Compound & Symmetry & Case & Functional & Remark & (1+/0) defect level below the bottom of the conduction band [eV] \\
\hline
Na2AgAs & Cmcm & Ag_Na & ML-HSE06 hybrid DFT & further charges may be stable & 1.17 \\
ScVO2(SeO3)2 & P2_1/c & Sc_i & ML-HSE06 hybrid DFT & further charges may be stable & 1.63 \\